Surrogate-model predictions

zinc-blende InP (F-43m), oxygen atom at an interstitial site beside interstitial hydrogen
functional: ML-predicted HSE06
neutral complex dissociation energy: 0.43 eV

ceria (CeO2) (Fm-3m), 1NN complex of Ta on the Ce sublattice with Zn at a site normally held by Ce
functional: estimated HSE06
binding energy (attraction positive) for Ta_Ce(+1) + Zn_Ce(+1) → Ta_Ce–Zn_Ce(+2): 0.53 eV

germanium, interstitially diffusing Si with charge -2
functional: estimated r2SCAN
long-range migration barrier: 0.75 eV

θ-Al2O3, Mn_i interstitial beside indium at an aluminum site
functional: estimated HSE06
remark: shallow levels aren't counted
transition level above valence band (+2/+1): 2.75 eV

baddeleyite (ZrO2), nearest-neighbor pair of As in place of one O atom and Al on the Zr site
functional: ML-estimated HSE06
remark: shallow levels aren't counted
+2/0 level, VBM-referenced: 2.78 eV

cuprite Cu2O, complex of Na replacing a Cu atom and a C interstitial
functional: estimated HSE06
association energy for Na_Cu(0) + C_i(-2) → Na_Cu–C_i(-2): 0.38 eV

β-Ga2O3 (C2/m), Ga substituting for O with Mg substituting for Ga as its nearest neighbour
functional: surrogate HSE06
Fermi-level-dependent binding energy at the conduction band's bottom: -0.82 eV

4H-SiC (P63mc), Ge_Si-K_C complex
functional: ML-HSE06
neutral-state association energy: 0.39 eV

monoclinic HfO2 (P21/c), K on Hf's site next to La on Hf's site
functional: ML-estimated HSE06
remark: shallow levels aren't counted
location of ε(-1/-2) above the valence band edge: 1.18 eV

zircon-type HfSiO4, Sc at a Hf site beside P at a Hf site
functional: ML-predicted HSE06
remark: shallow levels aren't counted
ε(+1/0) referenced to the valence band edge: 0.38 eV

MgO (Fm-3m), complex of P on the Mg site and P substituting for O
functional: ML-predicted HSE06
binding energy when E_F lies at mid-gap: 3.32 eV

MoS2 (P63/mmc), interstitial Ta atom with charge +3, bulk 2H
functional: estimated r2SCAN
long-range migration barrier: 1.59 eV

wurtzite ZnO, Ca atom occupying a Zn site paired with Ca at a Zn site
functional: estimated HSE06
reaction energy gain for Ca_Zn(0) + Ca_Zn(0) → Ca_Zn–Ca_Zn(0): -0.08 eV

2H-WS2 (P63/mmc), Zn substituting for W with one Hf atom in place of a host W atom as its nearest neighbour
functional: ML-predicted HSE06
remark: shallow levels aren't counted
-1/-2 thermodynamic level (from VBM): 0.7 eV

InGaAs2, interstitially diffusing Se carrying total charge 0, ordered zinc-blende
functional: ML-predicted r2SCAN
migration barrier: 0.6 eV

InGaZnO4 (P2/m), Be_Zn-S_O pair, an ordered alloy
functional: ML-estimated HSE06
binding energy with the Fermi level at mid-gap: 0.32 eV